Estimated by a model fitted to DFT

When hexagonal LaGa2(10-12) on top of orthorhombic BaAg2(112) is calculated with ML-estimated r2SCAN+rVV10, the work of separation is 1.47 J/m².
When hexagonal gallium nitride (0001)A on top of trigonal zirconium disulfide (0001) is calculated with ML-estimated r2SCAN+rVV10, the work of separation is 1.4 J/m².
When cubic LaMg3(111) on top of hexagonal erbium(0001) is calculated with ML-estimated r2SCAN+rVV10, the work of separation is 2.01 J/m².
We ran ML-estimated r2SCAN+rVV10 on P63/mmc Nd(0001) on Fm-3m Ir(111) and found that its work of separation is 4.31 J/m².